At the ML-r²SCAN+rVV10 level, bilayer TiOCl (remark: this method failed a lab check) shows an ideal work of separation of 0.223 J/m2.
According to ML-PBEsol+U, Ba2SrMoO6 (space group Fm-3m) has a high-frequency dielectric constant of 4.68.